NaYTe2 [R-3m, rhombohedral]
functional: ML-r2SCAN+rVV10
mean electron mass: 0.47 m_e

Ag3Ga(SbO4)2 [Pmm2, orthorhombic]
functional: ML-r²SCAN
mean electron mass: 0.270 m_e

LiTlH4 [I41/a]
functional: ML-r²SCAN
mean electron mass: 0.42 m_e

Zn7P10 [Fdd2, orthorhombic]
functional: ML-r²SCAN
mean electron mass: 0.53 m_e

Na3Sr2ZnF9 [P-3m1, trigonal]
functional: ML-r²SCAN
mean electron mass: 0.58 m_e

Sr2CuAlF9 [P21, monoclinic]
functional: ML-r²SCAN
mean electron mass: 21.5 m_e

Sr2AlPN4 [Pmm2]
functional: ML-r2SCAN, without spin-orbit coupling, over all directions
mean electron mass: 0.49 m_e

La5NiSb3O16 [P-1, triclinic]
functional: ML-r2SCAN+U
mean electron mass: 0.79 m_e

BaTa2O3(SbO4)2 [R-3m, rhombohedral]
functional: ML-r²SCAN
mean electron mass: 0.67 m_e

CeH9C7N4Cl7 [P-1, triclinic]
functional: ML-r2SCAN+rVV10
mean electron mass: 42 m_e

CsScTe2 [Immm, orthorhombic]
functional: ML-r2SCAN+rVV10
mean electron mass: 0.69 m_e

GdH24Se28Br4N7O9 [P-1, triclinic]
functional: ML-r2SCAN+rVV10
mean electron mass: 1.97 m_e